Estimates for ideal, clean interfaces

According to ML-estimated r2SCAN+rVV10, a Fm-3m HgPo(110)/I4/mcm CuAl2(110) stack has an ideal work of separation (W_sep) of 1.4 J m⁻².

According to ML-estimated r2SCAN+rVV10, a Fm-3m Rh(111)/C2/m Nb6C5(11-1) stack has an ideal work of separation (W_sep) of 4.2 J m⁻².